Estimates, from a fitted model

Table 1. Selected properties of Li2CoGeSe4. ML-estimated transverse acoustic velocity: 1.93 km/s
Hint: Bi₁₂Ni₁₆Zr₃Er₅ has an ML-estimated shear wave velocity of 1.84 km/s.